Machine-learning estimates, not calculations

compound	symmetry	system	functional	migration barrier [eV]
zinc-blende ZnTe	-	migration of the Ge_Zn–V_Zn pair, -2 charge state	ML-r2SCAN	1.62
orthorhombic YF3	-	diffusion of interstitial Cu, +1 charge state	ML-estimated r2SCAN	1.1
zinc-blende InP	-	diffusion of interstitial Re, +1 charge state	surrogate r2SCAN	1.3
AlAs	F-43m	Br migration by the interstitial mechanism, zinc-blende, charge +1	estimated r2SCAN	1.3
C	Fd-3m	O migration by the vacancy mechanism, diamond-cubic, on C's site, paired with a vacancy of C, charge +2	ML-estimated HSE06	6.89
wurtzite zinc(II) oxide	-	Zn-vacancy-assisted migration of Zn-site B, singly negative	ML-predicted r2SCAN	2
diamond-cubic Ge	-	migration of the P_Ge–V_Ge pair, neutral	ML-r2SCAN	1.26
bulk 2H-MoS2	-	diffusion of interstitial Sb, -1 charge state	ML-estimated r2SCAN	0.92